Formula; Symmetry; System; Theory; Remark; Result
BiSiTe₃; R3̄; -; ML-HSE06 with spin-orbit coupling where it matters, averaged at 300 K, over all directions; -; direction-averaged hole mass from HSE06 0.40 m_e
Ag₂BeGeS₄; I4̄2m; -; ML-HSE06; -; optical dielectric constant 5.85
Al₀.₄₆Si₀.₃₃La₀.₂₁O₀.₉₃₉N₀.₄₈₄ glass; -; -; an ML model of a learned potential; -; volumetric mass density 3.85 g/cc
α-Mg₃N₂; -; O-on-N substitution; an ML model of the study of a defect (r²SCAN+rVV10, against HSE06's band edges); further charges may be stable; energy of formation of the defect with the Fermi energy at the gap centre, in the growth limit that favours it -0.45 eV
barium copper palladium oxide (Ba₃CuPdO₆); P4̄m2; neutral O monovacancy, O-rich growth conditions; ML-r²SCAN; -; defect formation energy 1.79 eV
FZn; P4/mmm; (201)-oriented surface; ML-r²SCAN; -; γ_surf 0.28 J/m2
In0.5625Al0.25Ga0.1875As/InAs0.5P0.5 on GaP(001); -; -; ML-HSE06 + SOC; this method failed a lab check; conduction-band edge of InAs₀.₅P₀.₅ above that of In₀.₅₆₂₅Al₀.₂₅Ga₀.₁₈₇₅As -0.25 eV
intermetallic LaMg₄Bi; F4̄3m; -; ML-r²SCAN; -; plasma energy 3.29 eV
chromium mercury bromide (Cr₂HgBr₄); P1; -; ML-r²SCAN+rVV10; -; bulk modulus 15.9 GPa
NaGd₆Pu₂Cu₂OsO₁₈; C2/c; 300 K; ML-r²SCAN; -; monoisotopic lattice thermal conductivity 2.86 W/m-K
intermetallic Ca₃Mg₂Pd₃Tl; Amm2; neutral Tl monovacancy, Tl-rich growth conditions; ML-r²SCAN; -; defect formation energy 1.27 eV
zinc indium fluoride (ZnInF₅); C2/c; -; ML-r²SCAN; -; hole effective mass mh* 2.48 m_e
51.9Al₂O₃-24.5La₂O₃-12.3Ta₂O₅-11.3SiO₂ glass (mol%); -; -; an ML model of a learned potential; -; volumetric mass density 4.79 g/cc
junction between Si₀.₄₃₇₅Ge₀.₄₃₇₅Sn₀.₁₂₅ and Si₁₋ₓGeₓ (x = 0.1875), coherently strained to (001)-oriented Si₀.₂₅Ge₀.₇₅; -; -; ML-HSE06 + SOC; this method failed a lab check; conduction-band edge of Si₀.₈₁₂₅Ge₀.₁₈₇₅ above that of Si₀.₄₃₇₅Ge₀.₄₃₇₅Sn₀.₁₂₅ -0.45 eV
W2C; I4/mcm; (001) surface; ML-RPBE; -; work function φ 4.82 eV
intermetallic LiCo₃Ni₄Sn₁₄; R3; -; ML-PBEsol; -; electrical resistivity at 300 K 27.1 μΩ cm
HfSi₂O₆; C2/c; (111̄)-oriented surface, from the bulk band edges; ML-HSE06; -; ionization potential (IP) 9.65 eV
Fe₂Sb₂O₅; Pnma; -; ML-r²SCAN; -; formation energy -1.35 eV/atom
Zr on Ge(111); -; -; ML-r²SCAN; -; interface energy E_int -2.09 J/m2
SrZr0.25Hf0.75O3/LaAl0.25Sc0.75O3 on SrTiO3(001); -; -; an ML model of a dielectric-dependent hybrid + SOC; this method failed a lab check; valence-band edge of SrZr₀.₂₅Hf₀.₇₅O₃ above that of LaAl₀.₂₅Sc₀.₇₅O₃ -0.52 eV
AlN (0001̄)–Ti₃Ir interface; -; -; ML-r²SCAN with HSE06 band edges; this method failed a lab check; n-SBH 1.61 eV
beryllium tin phosphide (Be₄SnP₄); P4̄3m; -; ML-r²SCAN; -; bulk modulus 85 GPa
TiTa(PO4)3; R3c; -; ML-r²SCAN; without LO-TO splitting; highest optical phonon frequency at Γ 1294 cm^-1
MnTiSe3; C2/m; -; ML-r²SCAN; -; electron effective mass m* 1.00 m_e